Surrogate-model predictions

compound & functional & remark & ideal work of separation [J/m²] \\
\hline
CaMg2Bi2(10-11) [P-3m1] covered by CaMg2Sb2(10-11) [P-3m1] & ML-predicted r2SCAN+rVV10 & - & 1.05 \\
P4/mmm TiAl(101) on I4/m Nb5Se4(110) & ML-predicted r2SCAN+rVV10 & - & 1.94 \\
I41/amd WB(001) on Im-3m Fe(110) & ML-predicted r2SCAN+rVV10 & - & 5.15 \\
LiCl(100) [Fm-3m] covered by TmAu(110) [Pm-3m] & ML-predicted r2SCAN+rVV10 & this method failed a lab check: work of separation & 0.54 \\
AuZn(100) [Pm-3m] covered by ThP(100) [Fm-3m] & ML-predicted r2SCAN+rVV10 & - & 1.83 \\
TaB2(0001) [P6/mmm] covered by TiAl3(101) [I4/mmm] & ML-predicted r2SCAN+rVV10 & - & 4.11 \\
C2/m SrBi2O4(100) on R-3 BaSnF6(01-12) & ML-predicted r2SCAN+rVV10 & - & 0.27 \\
Pm-3m NdZn(110) on I4/mmm KAgO(110) & ML-predicted r2SCAN+rVV10 & this method failed a lab check: work of separation & 1.49 \\
Pt2Si(101) [I4/mmm] covered by YSi(111) [Cmcm] & ML-predicted r2SCAN+rVV10 & - & 2.92 \\
ThGe(100) [Fm-3m] covered by Ti2GaC(0001) [P6_3/mmc] & ML-predicted r2SCAN+rVV10 & - & 3 \\
ZnSiO3(110) [C2/c] covered by Ag3AsS4(110) [Pmn2_1] & ML-predicted r2SCAN+rVV10 & - & 0.37 \\
P6/mmm ScB2(11-20) on Pnma ZrGe(010) & ML-predicted r2SCAN+rVV10 & - & 3.82 \\